These calculated values have been blurred a little, so none is exact.

Method: approximate DFT-r2SCAN; property: transition level above valence band (+1/0); structure: S_Si–C_i in diamond cubic elemental silicon (Fd-3m) (remark: S_Si–C_i(0) can rearrange into a lower defect; S_Si–C_i(0) has rearranged away from the named sites; S_Si–C_i can rearrange into a lower defect); value: about 0.32 eV.
Density functional theory with approximate r²SCAN+rVV10 with HSE06 band edges puts the conduction offset (film less substrate) for cubic CdS(110) with a CaZrO3(001) overlayer at 2.23 eV.
In the case of Si_Hf–Va_Hf in o-hafnium(IV) oxide (Pca21) (remark: the host may rearrange around Si_Hf–v_Hf(-2); Si_Hf–v_Hf(-4) may not be converged), the transition level above valence band (-2/-4) from approximate DFT-r2SCAN is about 1.11 eV.
Estimated migration barrier (in all three dimensions) for vacancy-mediated Zn diffusion on the Ca sublattice in CaF2 (calcium difluoride) (Fm-3m, fluorite-type, doubly negative) (approximate DFT-r2SCAN): 1.5 eV.
Applied to As migration by the vacancy mechanism in BN (P63/mmc, hexagonal, on N's site, paired with a vacancy of N, charge +1), approximate DFT-r2SCAN gives the upper bound on the migration barrier (in all three dimensions) as 5.1 eV.
We report the approximate r²SCAN (VASP, unrelaxed) segregation energy from the bulk for the Sb-on-Si defect in atomic layer 1 (site 1, next to 4 Si atoms) of the Si/amorphous Pt0.50Si0.50 junction, sample 1 as about -0.9 eV.
